Estimated by a model fitted to DFT

| Crystal | Space group | Case | Method | Remark | Result |
|---|---|---|---|---|---|
| beta-Ga2O3 | C2/m | Ni_Ga-Li_i pair | surrogate HSE06 | - | association energy for Ni_Ga(0) + Li_i(+1) → Ni_Ga–Li_i(+1) 0.17 eV |
| sapphire (Al2O3) | - | As on Al's site next to C on Al's site | ML-estimated HSE06 | shallow levels aren't counted | position of the -1/-3 level above the VBM 5.81 eV |
| 4H-SiC | - | Sb-on-Si substitution and F on the C sublattice on neighbouring sites | ML-HSE06 | - | equilibrium binding energy at mid-gap 0.9 eV |
| monoclinic ZrO2 | - | yttrium on the zirconium site beside sodium in place of one zirconium atom | ML-HSE06 | shallow levels aren't counted | transition level above valence band (-1/-2) 1.11 eV |